compound	space group	case	method	remark	result
YPSe3S	P-1, No. 2	N-for-S substitution, in the growth that favours it most	ML-r2SCAN+rVV10 with HSE06 band edges	further charges may be stable	formation energy with Fermi level in mid gap 1.64 eV
Zn4OS3	Pmn2_1, No. 31	O vacancy, in the growth that favours it most	ML-r2SCAN with HSE06 band edges	further charges may be stable	formation energy with Fermi level in mid gap 1.05 eV
Sc2O3	Pbcn	O vacancy, in the growth that favours it most	ML-r2SCAN with HSE06 band edges	further charges may be stable	formation energy with Fermi level in mid gap -0.99 eV
Tb2Hf2O5Se2	I4/mmm, No. 139	Ca-for-Tb substitution, in the growth that favours it most	ML-r2SCAN with HSE06 band edges	further charges may be stable	formation energy with Fermi level in mid gap -0.28 eV
SrCa2P2	P-3m1, No. 164	Ge-for-P substitution, in the growth that favours it most	ML-r2SCAN+rVV10 with HSE06 band edges	further charges may be stable	formation energy with Fermi level in mid gap 0.94 eV
Ag6SiO4(MoO4)	I41/amd	interstitial H	an ML model of the study of a defect (r2SCAN, against HSE06's band edges, with one trapped carrier's self-interaction removed)	further charges may be stable	defect's formation energy in mid-gap, under the growth that favours it 0.87 eV
CaMgSi	F-43m, No. 216	Al-for-Mg substitution	an ML model of the study of a defect (r2SCAN, against HSE06's band edges)	further charges may be stable	defect's formation energy in mid-gap, under the growth that favours it 0.13 eV
BaGd2ZnS5	I4/mcm	Mn on Zn's site, in the growth that favours it most	ML-r2SCAN with HSE06 band edges	further charges may be stable	formation energy with Fermi level in mid gap -0.14 eV
LaBi3S6	P21/m	S vacancy, in the growth that favours it most	ML-r2SCAN with HSE06 band edges	further charges may be stable	formation energy with Fermi level in mid gap 0.51 eV
SrPb2NdGaTi3O12	P2_1, No. 4	Al-for-Ti substitution	an ML model of the study of a defect (r2SCAN, against HSE06's band edges, with one trapped carrier's self-interaction removed)	further charges may be stable	defect's formation energy in mid-gap, under the growth that favours it -0.02 eV
NaZn3GaSe5	P2_12_12_1, No. 19	H interstitial defect, in the growth that favours it most	ML-r2SCAN+rVV10 with HSE06 band edges	further charges may be stable	formation energy with Fermi level in mid gap 1.72 eV
FeTe2	Pnnm	Sn on Te's site, in the growth that favours it most	ML-r2SCAN with HSE06 band edges	further charges may be stable	formation energy with Fermi level in mid gap 1.39 eV
Mg2Ti3O8	P6_3mc, No. 186	H interstitial defect	an ML model of the study of a defect (r2SCAN, against HSE06's band edges)	further charges may be stable	defect's formation energy in mid-gap, under the growth that favours it -0.69 eV
V2SiO4	Pmma, No. 51	H interstitial defect, in the growth that favours it most	ML-r2SCAN with HSE06 band edges	further charges may be stable	formation energy with Fermi level in mid gap 1.93 eV
C4H2Cl2O3	P-1, No. 2	F-for-O substitution, in the growth that favours it most	ML-r2SCAN with HSE06 band edges	further charges may be stable	formation energy with Fermi level in mid gap 1.80 eV
HfZr3O8	P-42m	interstitial Ag	an ML model of the study of a defect (r2SCAN, against HSE06's band edges)	further charges may be stable	defect's formation energy in mid-gap, under the growth that favours it 4.88 eV
Zr3GeO8	I-42m, No. 121	Cu interstitial defect	an ML model of the study of a defect (r2SCAN, against HSE06's band edges)	further charges may be stable	defect's formation energy in mid-gap, under the growth that favours it 3.31 eV
Zn2SeS	P-4m2	V on Zn's site, in the growth that favours it most	ML-r2SCAN with HSE06 band edges	further charges may be stable	formation energy with Fermi level in mid gap 1.06 eV
CsLiCl2	P4/nmm, No. 129	S interstitial defect	an ML model of the study of a defect (r2SCAN, against HSE06's band edges)	further charges may be stable	defect's formation energy in mid-gap, under the growth that favours it 2.31 eV
Mg2SeS	P3m1, No. 156	Ag-for-Mg substitution, in the growth that favours it most	ML-r2SCAN with HSE06 band edges	further charges may be stable	formation energy with Fermi level in mid gap 0.62 eV
dolomite-type SrMg(CO3)2	-	Sr vacancy, in the growth that favours it most	ML-r2SCAN with HSE06 band edges	further charges may be stable	formation energy with Fermi level in mid gap -0.30 eV
C24H35I2NO5	P1, No. 1	Cl-for-O substitution, in the growth that favours it most	ML-r2SCAN with HSE06 band edges	further charges may be stable	formation energy with Fermi level in mid gap 2.14 eV
CaGa2Si2O8	P-1, No. 2	Si-on-Ga antisite defect, in the growth that favours it most	ML-r2SCAN with HSE06 band edges	further charges may be stable	formation energy with Fermi level in mid gap -0.65 eV
PbSi2O5	P2_1/c, No. 14	Pb-on-O antisite defect, in the growth that favours it most	ML-r2SCAN with HSE06 band edges	further charges may be stable	formation energy with Fermi level in mid gap 3.41 eV
δ-SrSiO3	-	H interstitial defect, in the growth that favours it most	ML-r2SCAN with HSE06 band edges	further charges may be stable	formation energy with Fermi level in mid gap 1.17 eV
Tl2In4GeSe8	P2_1, No. 4	Tl vacancy, in the growth that favours it most	ML-r2SCAN with HSE06 band edges	further charges may be stable	formation energy with Fermi level in mid gap 0.18 eV
TiO2	P42/mnm	Ta on Ti's site, in the growth that favours it most	ML-r2SCAN with HSE06 band edges	further charges may be stable	formation energy with Fermi level in mid gap -0.78 eV
CdSiN2	Pna2_1, No. 33	Pt-for-Si substitution	an ML model of the study of a defect (r2SCAN, against HSE06's band edges)	further charges may be stable	defect's formation energy in mid-gap, under the growth that favours it 7.03 eV
ZrSiO4	I4_1/a, No. 88	Ta-for-Si substitution	an ML model of the study of a defect (r2SCAN, against HSE06's band edges)	further charges may be stable	defect's formation energy in mid-gap, under the growth that favours it -0.31 eV
ZrSnF6	P2/c	Nb on Zr's site, in the growth that favours it most	ML-r2SCAN+rVV10 with HSE06 band edges	further charges may be stable	formation energy with Fermi level in mid gap 0.90 eV
Sn(SeO3)2	P21/c	P on Sn's site, in the growth that favours it most	ML-r2SCAN with HSE06 band edges	further charges may be stable	formation energy with Fermi level in mid gap 1.16 eV
Ag2CdSiTe4	I-42m, No. 121	Sr-for-Ag substitution, in the growth that favours it most	ML-r2SCAN+rVV10 with HSE06 band edges	further charges may be stable	formation energy with Fermi level in mid gap 1.72 eV